Surrogate-model predictions

film of α-Ta(110) on cubic TiCoSb(100)
functional: ML-predicted r2SCAN+rVV10
remark: this method failed a lab check: work of separation
ideal work of separation: 3.5 J m-2